Rough figures, taken from calculations and perturbed at random

formula	symmetry	case	theory	remark	result
monoclinic ZrO2	P21/c	O vacancy paired with interstitial H	approximate HSE06	the atom fills the vacancy	transition level above valence band (+1/0) 4.02 eV
HfO2	Pca21	vacant O site	approximate HSE06	-	0/-1 level, VBM-referenced 5.5 eV
wurtzite GaN	P63mc	Fe on Ga's site next to Li on Ga's site	approximate HSE06	-	0/-1 ionization level above the VBM 0.27 eV
α-quartz SiO2	-	nearest-neighbour pair of the Ge-on-Si substitution and F at an interstitial site	approximate HSE06	Ge_Si–F_i(+1) can rearrange into a lower defect; Ge_Si–F_i can rearrange into a lower defect	transition level above valence band (+1/0) 1.15 eV
α-Al2O3	R-3c	C_Al-Cl_O complex	approximate HSE06	C_Al–Cl_O can rearrange into a lower defect	transition level above valence band (+1/0) 5.13 eV
alpha-quartz GeO2	-	B in place of one Ge atom	approximate HSE06	the host may rearrange around B_Ge(+1)	+1/0 thermodynamic level (from VBM) 0.74 eV
4H-SiC	-	arsenic atom occupying a silicon site paired with carbon at a silicon site	approximate HSE06	at or just beyond a band edge in HSE06	transition level for +1/-1 relative to the VBM 2.51 eV
bixbyite In2O3	-	Sn substituting for In beside C on the O site	approximate HSE06	at or just beyond a band edge in HSE06	transition level for 0/-1 relative to the VBM 2.79 eV